{"compound": "Be1 Si2", "space_group": "No. 194", "method": "ML-PBEsol", "phonon-limited resistivity at 300 K [μΩ cm]": 13.6}
{"compound": "Cu1 Fe2 Ir1", "space_group": "No. 65", "system": "(100) surface", "method": "ML-r2SCAN", "work function [eV]": 4.65}